Formula  Symmetry  System  Theory  Remark  Result
Si/a-Y0.7Hf0.3O1.41N0.16 interface  -  -  ML-r²SCAN with hybrid band edges  a learned potential made the glass; this method failed a lab check  ΔEc (Y0.7Hf0.3O1.41N0.16 relative to Si) 1.53 eV
melt-quenched amorphous Ga11Si22Te67  -  -  ML-r²SCAN  a learned potential made the glass  static k value 12.7
1T-TaSe2/monolayer BiOBr contact  -  -  ML-r²SCAN+rVV10 with HSE06 band edges  this method failed a lab check  electron injection barrier 0.17 eV
LiRaBS3  P2_1/c, monoclinic  (10-1) surface  ML-r²SCAN  -  IP 4.87 eV